Values estimated by a neural network for known or invented materials.

With ML-r2SCAN with HSE06 band edges, we obtain for Nb4N5 on Si(110), with segregated Sr (remark: this method failed a lab check) a Schottky barrier Φn of 0.41 eV.

With ML-r2SCAN with HSE06 band edges, we obtain for HfAl3 on diamond(110) (remark: this method failed a lab check) a Schottky barrier Φn of 4.36 eV.

Calculations on an OsO2/AlN(0001) Schottky junction with ML-r2SCAN with HSE06 band edges (remark: this method failed a lab check) yield a Schottky barrier Φn of 3.79 eV.

With ML-r2SCAN with HSE06 band edges, we obtain for ZrGe on AlSb(001) (remark: this method failed a lab check) a Schottky barrier Φn of 0.88 eV.

Calculations on a RhO2/Ge(001) Schottky junction with ML-r2SCAN with HSE06 band edges (remark: this method failed a lab check) yield a Schottky barrier Φn of 0.58 eV.

Calculations on a LaSi2/ZnO(000-1) Schottky junction with ML-r2SCAN with HSE06 band edges (remark: this method failed a lab check) yield a Schottky barrier Φn of -0.05 eV.

Calculations on a Ti5Ge3/SiGe(110) Schottky junction with ML-r2SCAN with HSE06 band edges (remark: this method failed a lab check) yield a Schottky barrier Φn of 0.56 eV.

With ML-r2SCAN with HSE06 band edges, we obtain for Ca5Au2 on AlGaN2(10-10) (remark: this method failed a lab check) a Schottky barrier Φn of 1.99 eV.

With ML-r2SCAN with HSE06 band edges, we obtain for Yb3Ge5 on GaN(10-10) (remark: this method failed a lab check) a Schottky barrier Φn of 0.97 eV.

With ML-r2SCAN with HSE06 band edges, we obtain for a ZrRu2/Ge(001) Schottky junction (remark: this method failed a lab check) a Schottky barrier Φn of 0.45 eV.

With ML-r2SCAN with HSE06 band edges, we obtain for a VSb2/AlN(000-1) Schottky junction (remark: this method failed a lab check) a Schottky barrier Φn of 2.85 eV.

Calculations on TiRh3 on 6H-SiC(0001) with ML-r2SCAN with HSE06 band edges (remark: this method failed a lab check) yield a Schottky barrier Φn of 1.32 eV.